compound  symmetry  theory  result
HfVIr6  P4/mmm  ML-r2SCAN  elastic tensor component C66 183 GPa
ZnTi4O8  P1  ML-r2SCAN+U and HSE06  largest thickness-shear coupling k² 6 %
Cd2Ge2As3Sb  C2  ML-r2SCAN  maximum longitudinal piezoelectric coefficient d_33* 2 pC/N
Cu7Si8Ni14PdPt2  R-3  ML-r2SCAN  interband ε_2 at 1 eV 32